Approximate values: calculated results with some random noise added.

Approximate HSE06 binding energy (positive if they attract) (between neutral defects) for Al on Zn's site next to Si on Ga's site in InGaZnO4 (P2/m, an ordered alloy): -0.2 eV.
Using approximate HSE06, we find that the shift of the band offsets (GaAs less Ge) for Pb_Ge at the GaAs/Ge(110) heterointerface (1.46×10¹⁴ cm⁻²) is about 0.1 eV.
Checked the approximate r2SCAN with HSE06 band edges electron barrier for GaAs (110) covered by Zr₃In (remark: this method failed its lab check) and got 0.03 eV.
The approximate HSE06 prediction for the transition level below conduction band (0/-1) of Al on Si's site next to B on Si's site in β-Si3N4 (P63/m) is 4.24 eV.
Method: approximate r2SCAN+rVV10 with HSE06 band edges; property: valence offset (film less substrate); structure: the Si (111)/Ag₃PSe₄ (010) heterojunction; value: about 0.40 eV.
This section concerns H migration by the interstitial mechanism in BeO (P63mc, wurtzite, charge +1), whose upper bound on the migration barrier (in all three dimensions) in approximate r²SCAN is 1.17 eV.
Approximate HSE06 transition level above valence band (-1/-2) for Be on B's site next to a vacancy of N in h-BN (P63/mmc): 6.04 eV.
We report the approximate HSE06 transition level below conduction band (-4/-5) for C on La's site in hexagonal La2O3 (P-3m1) (remark: C_La(-5) may not be converged; C_La can rearrange into a lower defect; the host may rearrange around C_La(-5); the host may rearrange around C_La(-4)) as 0.9 eV.
Using approximate HSE06, we find that the segregation energy (from the interior of In0.5Al0.5As) for boron substituted for aluminum or indium at the interface between In₀.₅Al₀.₅As and the InP(001) substrate (1.43×10¹⁴ cm⁻²) is -0.2 eV.
According to approximate HSE06, the binding energy (positive if they attract) (S_C(-1) + S_C(-1) → S_C–S_C(-2)) for a substitutional S atom neighboring a substitutional S atom in diamond (C) equals about 2.99 eV.
For the Ta₃Y/ZrO₂ interface (remark: a learned potential made the glass), the unrelaxed work of separation at the approximate r²SCAN level of theory is about 3.86 J/m².
Checked the approximate r²SCAN lowest energy found relative to the nearest pair (charge -2, 4.09 Å apart) for Hf-site Ti neighboring O-site C in hafnium zirconium oxide HfZrO₄ (Pc, ordered alloy) and got 0.51 eV.
Using approximate r2SCAN+rVV10 with HSE06 band edges, we find that the valence offset (film less substrate) for the hexagonal CdS (112̄0)/SrSiO₃ (101̄) heterojunction is about 2.14 eV.
Within approximate HSE06, the transition level above valence band (+1/0) for S on N's site next to Zn on Al's site in wurtzite AlN (P63mc) comes to 0.43 eV.
